| Formula | Space group | Case | Theory | Result |
|---|---|---|---|---|
| CaRuF5 | C2/c | - | ML-r2SCAN | predicted band gap 0.83 eV |
| hexagonal BaAl4Cr12Ag2S28 | P-6m2, no. 187 | - | ML-r²SCAN+rVV10 | shear modulus 25.1 GPa |
| BaZn2Ge2 | I4/mmm | (103) surface | an ML model of the study of adsorption in HSE06 (starting from r²SCAN's structures) | adsorption energy of F by HSE06 -1.46 eV |
| Hf4USe5 | C2/m | - | ML-r2SCAN | formation energy -1.26 eV per atom |
| monoclinic PbMg(SO4)2 | C2/m, no. 12 | - | ML-r2SCAN | bulk modulus 65 GPa |
| Ba4InO | Cmcm | (111) surface | ML-r2SCAN | surface energy 0.37 J/m² |
| V8MoRu2 | C2/m | - | ML-r2SCAN | shear modulus 89 GPa |
| monoclinic pentacopper silicide (Cu5Si) | C2/m, no. 12 | (10-1) face | ML-r2SCAN | work function 4.69 eV |
| (001) tetragonal YSc6Al6Fe2 surface | P4/nmm, no. 129 | - | ML-r2SCAN | work function 3.05 eV |
| LaZn on GaAs(110) | - | - | ML-r2SCAN | interface energy -1.73 J/m² |
| triclinic LaBCl | P-1, no. 2 | - | ML-r2SCAN | formation energy -1.61 eV per atom |
| MgGeN2(120) on Ge(110) | - | - | ML-r²SCAN+rVV10 with HSE06 band edges | valence offset (film less substrate) -2.28 eV |